Surrogate-model predictions for materials that may not exist (not calculations)

When CaCl3 (P-1) is calculated with ML-r2SCAN+U+rVV10, the F_vib(1000 K) is -415 meV per atom.
When V4PbK2O12 (I-4) is calculated with ML-r2SCAN, the F_vib(1000 K) is -263 meV per atom.
When Ba6HoScB6O18 (I-4) is calculated with ML-r2SCAN, the F_vib(1000 K) is -202 meV per atom.
When NiRhSi (Pnma) is calculated with ML-r2SCAN, the F_vib(1000 K) is -314 meV per atom.
We ran ML-r2SCAN on V5RbS8 (Cm) and found that its F_vib(1000 K) is -311 meV per atom.
When FeSr3Si3PO9 (P21/c) is calculated with ML-r2SCAN, the F_vib(1000 K) is -204 meV per atom.
When WSc2O6 (P42/mnm) is calculated with ML-r2SCAN, the F_vib(1000 K) is -195 meV per atom.
When InCl3O9 (P63) is calculated with ML-r2SCAN, the F_vib(1000 K) is -226 meV per atom.
When Lu5O2NS4 (P42/mmc) is calculated with ML-r2SCAN, the F_vib(1000 K) is -323 meV per atom.
When Y4Te5O (I-42m) is calculated with ML-r2SCAN+rVV10, the F_vib(1000 K) is -463 meV per atom.
When Sc4UGeN4 (P63/mmc) is calculated with ML-r2SCAN, the F_vib(1000 K) is -239 meV per atom.
We ran ML-r2SCAN on Sr2(NO3)(OH)3 (P-62m) and found that its F_vib(1000 K) is -144 meV per atom.
When ZrBa2S3 (P21/m) is calculated with ML-r2SCAN+rVV10, the F_vib(1000 K) is -416 meV per atom.
We ran ML-r2SCAN on disodium oxide (Na2O) (P42/mnm) and found that its F_vib(1000 K) is -304 meV per atom.
We ran ML-r2SCAN on Ti13N2 (C2/m) and found that its F_vib(1000 K) is -281 meV per atom.
When AuTi2B2 (Pm) is calculated with ML-r2SCAN, the F_vib(1000 K) is -225 meV per atom.